MgBi2TeSe3 (P1) by ML-r2SCAN+rVV10 and r2SCAN => piezoelectric stress coefficient e33 maximized over crystal orientation 1.29 C/m²
triclinic Se3 Tb2 Te1 Zn1 (P1, no. 1) by ML-r2SCAN+rVV10 and r2SCAN => piezoelectric stress coefficient e33 maximized over crystal orientation 0.23 C/m²
triclinic Cr3 O8 Te1 (P1, no. 1) by ML-r2SCAN+U and HSE06 => piezoelectric stress coefficient e33 maximized over crystal orientation 0.88 C/m²
Sc3SnAuS7 (R3) by ML-r²SCAN => piezoelectric stress coefficient e33 maximized over crystal orientation 0.55 C/m²
monoclinic Ca2 O9 P2 Ti1 (Cc, no. 9) by ML-r²SCAN => piezoelectric stress coefficient e33 maximized over crystal orientation 2.15 C/m²
orthorhombic As1 Li2 Na1 O4 (Pmn2₁, no. 31) by ML-r²SCAN => piezoelectric stress coefficient e33 maximized over crystal orientation 0.71 C/m²
Sr12Sb3As2PO3 (I4mm) by ML-r2SCAN+rVV10 and r2SCAN => piezoelectric stress coefficient e33 maximized over crystal orientation 0.54 C/m²
orthorhombic Ga1 Na1 S1 Se1 (I2₁2₁2₁, no. 24) by ML-r2SCAN+rVV10 and r2SCAN => piezoelectric stress coefficient e33 maximized over crystal orientation 0.42 C/m²
trigonal Ca1 O6 Rh1 Sb1 (P312, no. 149) by ML-PBEsol+U => piezoelectric stress coefficient e33 maximized over crystal orientation 0.25 C/m²
trigonal O3 Rb2 Se1 (P321, no. 150) by ML-r²SCAN => piezoelectric stress coefficient e33 maximized over crystal orientation 0.19 C/m²
monoclinic Ca1 S3 V1 (Cc, no. 9) by ML-r2SCAN and HSE06 => piezoelectric stress coefficient e33 maximized over crystal orientation 0.97 C/m²
monoclinic Ag2 Cd1 O2 Se2 Sn1 (C2, no. 5) by ML-r2SCAN+rVV10 and r2SCAN => piezoelectric stress coefficient e33 maximized over crystal orientation 0.49 C/m²
monoclinic Ac1 In2 O9 Sr3 (C2, no. 5) by ML-r2SCAN+U and HSE06 => piezoelectric stress coefficient e33 maximized over crystal orientation 0.53 C/m²
rhombohedral As1 Ba1 La1 Se1 (R3m, no. 160) by ML-r2SCAN+rVV10 and r2SCAN => piezoelectric stress coefficient e33 maximized over crystal orientation 0.12 C/m²
AlIn2Co2CuSe8 (F-43m) by ML-r2SCAN and HSE06 => piezoelectric stress coefficient e33 maximized over crystal orientation 0.10 C/m²
tetragonal Ba1 O4 Sr1 W1 (I4mm, no. 107) by ML-r2SCAN+U and HSE06 => piezoelectric stress coefficient e33 maximized over crystal orientation 0.48 C/m²
RhPSe (P213) by ML-r²SCAN => piezoelectric stress coefficient e33 maximized over crystal orientation 0.19 C/m²
monoclinic Ba1 Ga3 La1 S7 (P2₁, no. 4) by ML-r²SCAN => piezoelectric stress coefficient e33 maximized over crystal orientation 0.43 C/m²
rhombohedral Al5 Cr2 Ge1 Ni2 O15 (R3, no. 146) by ML-r2SCAN+U and HSE06 => piezoelectric stress coefficient e33 maximized over crystal orientation 0.40 C/m²
cubic Cl2 Hg3 S2 (I2₁3, no. 199) by ML-r2SCAN+rVV10 and r2SCAN => piezoelectric stress coefficient e33 maximized over crystal orientation 0.33 C/m²
monoclinic Li2 Mn1 Se4 Sn1 (Pc, no. 7) by ML-r²SCAN => piezoelectric stress coefficient e33 maximized over crystal orientation 0.20 C/m²
triclinic Fe1 O24 Te6 W3 (P1, no. 1) by ML-r2SCAN+U and HSE06 => piezoelectric stress coefficient e33 maximized over crystal orientation 2.05 C/m²
tetragonal Nb1 O6 Pt1 Sc1 (P4₂nm, no. 102) by ML-r²SCAN => piezoelectric stress coefficient e33 maximized over crystal orientation 0.67 C/m²
orthorhombic K8 S3 Se9 (Cmc2₁, no. 36) by ML-r2SCAN+rVV10 and r2SCAN => piezoelectric stress coefficient e33 maximized over crystal orientation 0.15 C/m²